Surrogate-model predictions

At the ML-HSE06 level, a complex of substitutional Nb on the Zr site and one Mn atom in place of a host Zr atom at nearest-neighbour separation in baddeleyite (ZrO2) (remark: shallow levels aren't counted) shows a thermodynamic +1/0 level above the valence band of 1.75 eV.

According to surrogate HSE06, a La atom occupying an Al site next to P in place of one O atom in α-Al2O3 (remark: shallow levels aren't counted) has a thermodynamic +5/+3 level above the valence band of 0.93 eV.

According to estimated HSE06, Be substituting for Zr paired with Ti replacing a Hf atom in Hf0.5Zr0.5O2 in hafnia's polar orthorhombic form, with Hf and Zr in alternate (001) planes (remark: shallow levels aren't counted) has a thermodynamic -3/-4 level above the valence band of 5.35 eV.

According to ML-estimated HSE06, Mo on Ga's site next to interstitial Ni in wurtzite GaN (remark: shallow levels aren't counted) has a +2/+1 level, VBM-referenced of 1.43 eV.